CaSi$_{2}$ on an InAlP$_{2}$(001) substrate was studied in ML-r2SCAN, where its interface energy per unit area equals -0.5 J m⁻².
TiN on a 4H-SiC(000$\bar{1}$) substrate was studied in ML-r2SCAN, where its interface energy per unit area equals 1.2 J m⁻².
Within ML-r2SCAN, NiSb on an AlGaAs$_{2}$(110) substrate is found to have an interface energy per unit area of 0.9 J m⁻².
LaC$_{2}$ on a 6H-SiC(0001) substrate was studied in ML-r2SCAN, where its interface energy per unit area equals 1.7 J m⁻².
Within ML-r2SCAN, CuS$_{2}$ on a N-terminated diamond(100) substrate is found to have an interface energy per unit area of 3.2 J m⁻².
Hf2Pd on AlGaSb2(001) was studied in ML-r2SCAN, where its interface energy per unit area equals 0.4 J m⁻².
Mo$_{2}$C on an AlN(000$\bar{1}$) substrate was studied in ML-r2SCAN, where its interface energy per unit area equals 2.3 J m⁻².
ErSb on a CdS(000$\bar{1}$) substrate was studied in ML-r2SCAN, where its interface energy per unit area equals -1.3 J m⁻².
Within ML-r2SCAN, PdSn$_{3}$ on a ZnO(10$\bar{1}$0) substrate is found to have an interface energy per unit area of 0.9 J m⁻².
NiAs$_{2}$ on a 4H-SiC(000$\bar{1}$) substrate was studied in ML-r2SCAN, where its interface energy per unit area equals 1.7 J m⁻².
Within ML-r2SCAN, Ti$_{2}$Pd on a CdSe(0001) substrate is found to have an interface energy per unit area of -0.2 J m⁻².
Within ML-r2SCAN, V$_{2}$Ga$_{5}$ on a c-BN(110) substrate is found to have an interface energy per unit area of 3.6 J m⁻².
Within ML-r2SCAN, Zr2Rh on BP(001) is found to have an interface energy per unit area of 0.2 J m⁻².
AuGa2 on CdTe(001) was studied in ML-r2SCAN, where its interface energy per unit area equals 0.5 J m⁻².
Within ML-r2SCAN, Ru$_{2}$Si on an InP(110) substrate is found to have an interface energy per unit area of 0.8 J m⁻².
V$_{4}$As$_{3}$ on a Si(111) substrate, with Bi segregated at the interface was studied in ML-r2SCAN, where its interface energy per unit area equals 1.2 J m⁻².
LaH$_{2}$ on a BeTe(001) substrate was studied in ML-r2SCAN, where its interface energy per unit area equals -0.9 J m⁻².
Within ML-r2SCAN, Os on InGaAs2(001) is found to have an interface energy per unit area of 1.8 J m⁻².
Within ML-r2SCAN, FeB$_{4}$ on a Si(100) substrate, with Al segregated at the interface is found to have an interface energy per unit area of 1.3 J m⁻².
YNi3 on Cd2SeTe(001) was studied in ML-r2SCAN, where its interface energy per unit area equals -0.4 J m⁻².
Within ML-r2SCAN, Y$_{2}$C on a BP(001) substrate is found to have an interface energy per unit area of -0.3 J m⁻².
PtSn$_{2}$ on a Si(110) substrate, with Al segregated at the interface was studied in ML-r2SCAN, where its interface energy per unit area equals 0.6 J m⁻².
ScB12 on GaN(0001) was studied in ML-r2SCAN, where its interface energy per unit area equals 0.4 J m⁻².
YCu$_{2}$ on a SiGe(110) substrate was studied in ML-r2SCAN, where its interface energy per unit area equals -0.5 J m⁻².
Mo$_{3}$Ga on a ZnO(0001) substrate was studied in ML-r2SCAN, where its interface energy per unit area equals 1.2 J m⁻².
ErAu on a GaN(10$\bar{1}$0) substrate was studied in ML-r2SCAN, where its interface energy per unit area equals -0.3 J m⁻².
Within ML-r2SCAN, Pd$_{5}$In$_{3}$ on a ZnO(10$\bar{1}$0) substrate is found to have an interface energy per unit area of 1.1 J m⁻².
TiSb$_{2}$ on an AlN(0001) substrate was studied in ML-r2SCAN, where its interface energy per unit area equals 2.0 J m⁻².
WRh3 on AlN(10-10) was studied in ML-r2SCAN, where its interface energy per unit area equals 2.7 J m⁻².
VPt on an InGaAs$_{2}$(110) substrate was studied in ML-r2SCAN, where its interface energy per unit area equals 0.9 J m⁻².
NbRh on an InAlP$_{2}$(001) substrate was studied in ML-r2SCAN, where its interface energy per unit area equals 0.1 J m⁻².
Within ML-r2SCAN, MoPt2Si3 on 4H-SiC(000-1) is found to have an interface energy per unit area of 1.4 J m⁻².